Values estimated by a neural network for materials that may not exist:

With ML-r²SCAN, we obtain for amorphous Si71Al19Ti10 oxynitride with 19% N (remark: a learned potential made the glass) a formation energy of -2.55 eV/atom.